Estimated by a model fitted to DFT

Hf0.5Zr0.5O2 in hafnia's polar orthorhombic form, with Hf and Zr in alternate (001) planes, La_Zr-V_Zr complex
functional: estimated HSE06
energy gain upon La_Zr(-1) + v_Zr(-4) → La_Zr–v_Zr(-5): -0.14 eV

tetragonal ZrO2, Zr-site Ca with an adjacent Zr vacancy carrying total charge -6
functional: ML-estimated HSE06
diffusion barrier: 2.87 eV

zircon, ZrSiO4, Li occupying one Si site paired with a single S atom replacing O at nearest-neighbour distance
functional: ML-predicted HSE06
binding energy with pair and constituents neutral: 4.12 eV

ZnTe, +4 state of the Sn interstitial, zinc-blende
functional: ML-r2SCAN
kinetic barrier to long-range diffusion: 1.53 eV

HfO2, +3 state of N_O with a neighbouring V_O, monoclinic
functional: ML-estimated r2SCAN
migration barrier: 2.03 eV

theta-Al2O3, Ga on Al's site next to W on Al's site
functional: ML-HSE06
neutral binding energy: -0.06 eV

zinc-blende GaAs, complex of carbon substituting for arsenic and a Cr_i interstitial
functional: surrogate HSE06
binding energy (Fermi level at the valence band's top): 0.83 eV

wurtzite AlN, Ga_Al-I_N complex
functional: ML-HSE06
remark: shallow levels aren't counted
transition level below conduction band (+2/0): 1.34 eV

zinc-blende CdTe, interstitial N and F at an interstitial site side by side
functional: surrogate HSE06
energy lowering upon pairing, F_i(-1) + N_i(+1) → F_i–N_i(0): 0.79 eV

beta-Ga2O3 (C2/m), C substituting for Ga and substitutional Si on the Ga site side by side
functional: ML-predicted HSE06
remark: shallow levels aren't counted
E(+2/0) − E_VBM: 4.07 eV

wurtzite ZnO, complex of a C interstitial and a Na_i interstitial
functional: estimated HSE06
energy released by the reaction C_i(+1) + Na_i(+1) → C_i–Na_i(+2): -0.27 eV

SiC, Cd_C with a neighbouring V_C, q = -4, 3C
functional: estimated HSE06
long-range migration barrier: 4.93 eV

wurtzite GaN, Ru(i) with charge +3
functional: ML-estimated r2SCAN
hopping barrier for long-range diffusion: 1.98 eV

BN (F-43m), Be in place of one B atom paired with Re at a B site
functional: estimated HSE06
remark: shallow levels aren't counted
transition level above valence band (+1/0): 3.21 eV

A-type La2O3, 1NN complex of a single Cr interstitial with one Fe atom in place of a host La atom
functional: ML-predicted HSE06
remark: shallow levels aren't counted
-1/-2 ionization level above the VBM: 4.61 eV

quartz (SiO2) (P3221), nearest-neighbour pair of Ge substituting for Si and Te occupying one O site
functional: ML-predicted HSE06
fixed-charge binding energy (q = -1): 1.1 eV

Y3Al5O12, Sn atom at an interstitial site with charge +2, garnet
functional: surrogate r2SCAN
diffusion barrier: 1.13 eV

rutile GeO2, Co atom at an interstitial site paired with a Mn interstitial
functional: ML-HSE06
remark: shallow levels aren't counted
transition level above valence band (+4/+3): 1.63 eV

Si (Fd-3m), Ti interstitial carrying total charge +2, diamond-cubic
functional: estimated r2SCAN
migration energy: 1.52 eV

hafnon, HfSiO4, As on Hf's site next to Cl on O's site
functional: ML-predicted HSE06
equilibrium binding energy at mid-gap: 1.19 eV

bixbyite Sc2O3, Be_Sc-Zr_Sc pair
functional: estimated HSE06
Fermi-level-dependent binding energy at mid-gap: 0.48 eV

InP (F-43m), W on interstitial sites in the +6 charge state, zinc-blende
functional: ML-predicted r2SCAN
migration barrier: 2.6 eV

rock-salt MgO, Li_Mg-Nb_Mg pair
functional: ML-HSE06
energy lowering upon pairing, Li_Mg(-1) + Nb_Mg(+2) → Li_Mg–Nb_Mg(+1): 0.96 eV

C-type Y2O3, Sb_Y substitution beside substitutional K on the Y sublattice
functional: estimated HSE06
binding energy (positive if they attract) (between neutral defects): 5.42 eV